Rough figures, taken from calculations and perturbed at random

{"formula": "zinc-blende InP", "case": "nearest-neighbour configuration of Be at a site normally held by In and the C-on-P substitution", "xc": "approximate HSE06", "binding energy (positive if they attract) (Fermi level at mid-gap) [eV]": -0.79}
{"formula": "α-quartz SiO2", "sg": "P3221", "case": "C occupying one Si site with C occupying one Si site as its nearest neighbour", "xc": "approximate HSE06", "remark": "the host may rearrange around C_Si–C_Si(-1); the host may rearrange around C_Si–C_Si(-2); some electrons of C_Si–C_Si(-2) may be the host's own", "ε(-1/-2) referenced to the valence band edge [eV]": 6.67}
{"formula": "InGaZnO4", "sg": "P2/m", "case": "vacancy of In next to interstitial H, an ordered alloy", "xc": "approximate HSE06", "ε(-1/-2) − E_V [eV]": 1.26}
{"formula": "GaN", "sg": "P63mc", "case": "Zn substituting Ga and migrating via a Ga vacancy with charge -4, wurtzite", "xc": "approximate r2SCAN", "remark": "The guest and the vacancy have formal charges of one sign, so they may repel, and be kept together only by the definition", "kinetic barrier to long-range diffusion (within the (0 0 1) plane) [eV]": 2.14}
{"formula": "polar orthorhombic HfO2", "case": "F at an O site beside C on the O site", "xc": "approximate HSE06", "(+2/+1) level measured from the valence band maximum [eV]": 3.24}
{"formula": "hexagonal La2O3", "case": "F on O's site next to interstitial O", "xc": "approximate HSE06", "remark": "the host may rearrange around F_O–O_i(-3)", "fixed-charge binding energy for F_O(-1) + O_i(-2) → F_O–O_i(-3) [eV]": 1.04}
{"formula": "zircon-type HfSiO4", "case": "complex of N on the O site and Y on the Hf site", "xc": "approximate HSE06", "fixed-charge binding energy (q = 0) [eV]": 0.62}
{"formula": "silicon", "case": "F_i defect next to the C_i defect", "xc": "approximate HSE06", "Fermi-level-dependent binding energy at the conduction band's bottom [eV]": 1.62}